# Machine-learning estimates for known or invented materials

[ML-r2SCAN] Hf3Si2/ZnTe(110) contact: energy per unit interface area = 0.98 J/m²
[ML-r2SCAN] TiH2/ZnSe(001) contact: energy per unit interface area = 0.54 J/m²
[ML-r2SCAN] Co2Si/Ge(111) contact: energy per unit interface area = 1.22 J/m²
[ML-r2SCAN] TiRe/AlN(0001) contact: energy per unit interface area = 2.54 J/m²
[ML-r2SCAN] YCu5 on Si(001), with segregated P: energy per unit interface area = 0.27 J/m²
[ML-r2SCAN] SnP3/AlGaN2(0001) contact: energy per unit interface area = 1.24 J/m²
[ML-r2SCAN] Y3Au2/β-Ga2O3(100) contact: energy per unit interface area = -4.85 J/m²
[ML-r2SCAN] LaSi/c-BN(001) contact: energy per unit interface area = 3.00 J/m²
[ML-r2SCAN] NbPd3/GaN(10-10) contact: energy per unit interface area = 1.33 J/m²
[ML-r2SCAN] PdGa/GaN(0001) contact: energy per unit interface area = 1.61 J/m²
[ML-r2SCAN] MgLa on H-terminated diamond(110): energy per unit interface area = -0.07 J/m²
[ML-r2SCAN] TiCu/β-Ga2O3(-201) contact: energy per unit interface area = -3.35 J/m²
[ML-r2SCAN] Ti3Pd5/ZnS(110) contact: energy per unit interface area = 0.40 J/m²
[ML-r2SCAN] Pd5In3 on GaN(10-10): energy per unit interface area = 1.63 J/m²
[ML-r2SCAN] Nb2AlC on α-Ga2O3(0001): energy per unit interface area = -2.24 J/m²
[ML-r2SCAN] Sc2Sb/InP(001) contact: energy per unit interface area = -0.88 J/m²